Surrogate-model predictions

h-BN [P63/mmc], Al in place of one B atom paired with F at a N site | ML-predicted HSE06 | association energy for Al_B(0) + F_N(+2) → Al_B–F_N(+2): 1.43 eV
alpha-quartz SiO2, P_O-Cr_i pair | ML-predicted HSE06 | binding energy when E_F lies at mid-gap: 2.5 eV
zircon-type HfSiO4, Cd_Si-Mg_Hf pair | surrogate HSE06 | binding energy of the pair in charge state -4: -1.34 eV
HfZrO4 [Pc], Ca_Hf-Na_i complex, an ordered alloy | estimated HSE06 | neutral binding energy: 4.43 eV
4H-SiC, Sc_C-Si_C complex | ML-estimated HSE06 | neutral-state association energy: 0.4 eV
diamond cubic Si, Be on Si's site next to interstitial Ni | estimated HSE06 | defect-pair binding energy for Be_Si(-2) + Ni_i(0) + 2 h⁺ → Be_Si–Ni_i(0): 1.15 eV
bulk 2H-MoS2, interstitial F adjacent to Na at a site normally held by Mo | estimated HSE06 | binding energy associated with Na_Mo(-1) + F_i(-1) + h⁺ → Na_Mo–F_i(-1): 1.07 eV
monoclinic ZrO2, substitutional In on the Zr site directly beside Cl occupying one O site | ML-predicted HSE06 | binding energy of the -1 complex: 0.8 eV
bixbyite In2O3, 1NN complex of F on the O sublattice with Lu at a site normally held by In | ML-estimated HSE06 | fixed-charge binding energy (q = +1): 0.06 eV
α-Al2O3, complex of selenium substituting for oxygen and titanium on the aluminum site | ML-estimated HSE06 | binding energy (positive if they attract) (Se_O(0) + Ti_Al(-1) → Se_O–Ti_Al(-1)): 0.41 eV
cubic Sc2O3 [Ia-3], single Sc vacancy with a single Te atom replacing O as its nearest neighbour | ML-estimated HSE06 | fixed-charge binding energy for Te_O(0) + v_Sc(-3) → Te_O–v_Sc(-3): 1.89 eV
zinc-blende SiGe [F-43m], nearest-neighbour pair of interstitial F and a single K atom replacing Ge, an ordered alloy | estimated HSE06 | binding energy for all-neutral constituents: 1.87 eV
rock-salt MgO, S_O-V_Mg complex | estimated HSE06 | binding energy of the complex formed via S_O(+3) + v_Mg(+1) → S_O–v_Mg(+4): 6.01 eV
β-Ga2O3 [C2/m], vacancy of Ga next to interstitial Mn | ML-predicted HSE06 | binding energy (attraction positive) for v_Ga(-3) + Mn_i(+2) → v_Ga–Mn_i(-1): 4.22 eV
wurtzite ZnO [P63mc], substitutional Y on the Zn site paired with the F interstitial at nearest-neighbour distance | estimated HSE06 | pair binding energy at total charge +1: 0.56 eV
sinoite (Si2N2O), Cl substituting for N as a nearest neighbour of one Ga atom in place of a host Si atom | ML-HSE06 | reaction energy gain for Cl_N(0) + Ga_Si(-1) → Cl_N–Ga_Si(-1): 0.68 eV
wurtzite AlN [P63mc], nearest-neighbor pair of a Ni atom at an interstitial site and a Li_Al substitution | ML-predicted HSE06 | association energy for Li_Al(0) + Ni_i(+2) → Li_Al–Ni_i(+2): 1.53 eV
diamond-cubic Ge [Fd-3m], C replacing a Ge atom next to an extra, interstitial Fe atom | ML-estimated HSE06 | binding energy (positive if they attract) (between neutral defects): 0.11 eV
tetragonal SrTiO3, Ca_Sr-Sc_Ti pair | ML-estimated HSE06 | binding energy (positive if they attract) (between neutral defects): -0.02 eV
polar orthorhombic HfO2, complex of nitrogen at an oxygen site and a cobalt interstitial | surrogate HSE06 | binding energy for all-neutral constituents: 3.06 eV
hexagonal La2O3, N occupying one O site directly beside one Ti atom in place of a host La atom | surrogate HSE06 | binding energy (positive if they attract) (N_O(-1) + Ti_La(+1) → N_O–Ti_La(0)): 0.56 eV
wurtzite GaN [P63mc], complex of lanthanum replacing a gallium atom and an extra, interstitial carbon atom | surrogate HSE06 | pair binding energy at total charge +1: 0.4 eV
α-quartz GeO2 [P3121], titanium at a germanium site next to a V_O vacancy | surrogate HSE06 | binding energy (positive if they attract) (Ti_Ge(0) + v_O(+2) → Ti_Ge–v_O(+2)): 0.54 eV
cubic GaAs, single Ga atom replacing As adjacent to an extra K atom between lattice sites | surrogate HSE06 | charge-conserving binding energy for Ga_As(0) + K_i(+1) → Ga_As–K_i(+1): 0.32 eV